Estimates, from a fitted model

# ML-estimated Young's modulus [gigapascals]; ML-estimated indentation hardness [GPa]; ML-estimated compression modulus [gigapascals]
K3Ca2Ag5Sb2As2 = 51 2.0 35
titanium molybdenum carbide (Ti0.7Mo0.3C) = 490 32 270
intermetallic VRh2 = 290 4.3 240
Ca3B4Pd4 = 120 6.3 110
intermetallic HfTiCr = 120 4.4 120
LaErGe2O7 = 130 6.8 120
Ti2Ta3C2N3 = 450 20 330
cerium praseodymium germanide (Ce1.4Pr0.6Ge3.025) = 100 3.8 76